Ba2LaCuBiTe2O12 (R-3); ML-r2SCAN+U (remark: without LO-TO splitting); highest optical phonon frequency at Γ: 710 cm-1